According to ML-RPBE, a (100)-oriented surface of hafnium ruthenium boride HfRuB2 (Pnma) has a ΔE_H (RPBE) of -0.75 eV.
At the ML-r²SCAN level, the Sr-Mn-In compound SrMnIn4 (Cmcm) shows a plasma frequency ω_p of 3.84 eV.